amorphous Al0.73Hf0.16Si0.11O1.635; ML-r2SCAN+rVV10 (remark: a learned potential made the glass); modulus of elasticity in tension 146 GPa
amorphous Al61Cu39 oxide; ML-r2SCAN+rVV10 (remark: a learned potential made the glass); modulus of elasticity in tension 125 GPa
amorphous Ga0.78Si0.15B0.07O1.575; ML-r2SCAN+rVV10 (remark: a learned potential made the glass); modulus of elasticity in tension 97 GPa
amorphous ZnSiOxNy (Zn:Si = 64:36, O:N = 87:13); ML-r2SCAN+rVV10 (remark: a learned potential made the glass); modulus of elasticity in tension 92 GPa
amorphous Si0.12As0.48Te0.4; ML-r2SCAN+rVV10 (remark: a learned potential made the glass); modulus of elasticity in tension 21 GPa
amorphous Ti0.45Ag0.12Te0.43; ML-r2SCAN+rVV10 (remark: a learned potential made the glass); modulus of elasticity in tension 51 GPa
amorphous Ga0.36Ge0.36Se0.28; ML-r2SCAN+rVV10 (remark: a learned potential made the glass); modulus of elasticity in tension 67 GPa
amorphous Al0.49Hf0.25Ta0.26O1.885; ML-r2SCAN+rVV10 (remark: a learned potential made the glass); modulus of elasticity in tension 135 GPa